Estimates, from a fitted model

For each compound: ML-estimated average atomic volume [Å³/atom]; ML-estimated heat of formation [eV/atom]
ThO6: 14.78 -1.56
Th4NiAs2P4: 22.4 -1.42
Cs2Th9ZnSe9: 29.5 -1.59
PuSn2 (P63/mmc): 25.6 -0.55
CaUBi2O7: 15.25 -2.45
Rb2UCl6: 31.1 -2.26
ThH8C4Cl2O3: 12.09 -0.89
Ac4SnAs2O13: 15.08 -2.89
ThCo13: 12.64 -0.07
UCr2S6: 18.88 -1.13
U3C4Br6O10: 21.5 -1.92
Ag3PaF8: 14.47 -2.53
U4Nd11Se22 (C2/m): 26.0 -2.01
Na4Eu2USi4S16: 23.6 -1.37
ThSbNi: 23.0 -0.96
NiThH8O4F6: 9.61 -2.04
Nb2U3O14: 15.57 -3.06
Rb2U3Cl4O20 (P-1): 16.69 -1.56
Na2LaUF11: 14.65 -3.62
Np3Sn7: 25.5 -0.40